Task: estimate the ML-r²SCAN with HSE06 band edges result for the RhGe–AlAs(001) interface (remark: this method failed a lab check).
Answer: electron barrier 0.93 eV

Q: What does ML-r2SCAN meta-GGA give for melt-quenched amorphous Si–Al–Zr–O (17.1 at.% Si, 13.5 at.% Al, 5 at.% Zr and 64.4 at.% O) (remark: a learned potential made the glass)?
A: The static dielectric constant is 6.84.

Task: estimate the ML-r2SCAN meta-GGA result for amorphous Fe79Ca21 oxide (remark: a learned potential made the glass).
Answer: static dielectric constant 14.2

Task: estimate the ML-r²SCAN+rVV10 result for monolayer InSe on TiTe2.
Answer: unrelaxed work of separation 0.25 J/m²

Task: estimate the ML-RPBE result for a (1 1 0) slab of Au1 Ca1 Sn1 Y1 (space group #216).
Answer: adsorption energy of OH by RPBE -1.78 eV

Task: estimate the ML-DFT (PBEsol) result for Al2 Ga3 In1 O9 (space group #14).
Answer: formation energy -2.26 eV per atom

Q: What does ML-HSE06 + spin-orbit coupling give for the In0.8125Al0.1875As0.25P0.75/GaPSb (87.5% Sb) heterojunction (substrate: InP(001)) (remark: this method failed a lab check)?
A: The hole barrier from the first layer into the second is -1.08 eV.

Q: What does ML-r2SCAN meta-GGA give for Sc2SnSe4 (space group Cmcm) (temperature: 300)?
A: The mean lattice thermal conductivity with one isotope of each element at 300 K by the Boltzmann equation in r2SCAN is 1.14 W/(m K).